Estimates for ideal, clean interfaces

ML-r2SCAN+rVV10 run on I4/mmm Rb2HgO2(101) on F-43m AlP(100) finished: work of separation = 1.07 J/m2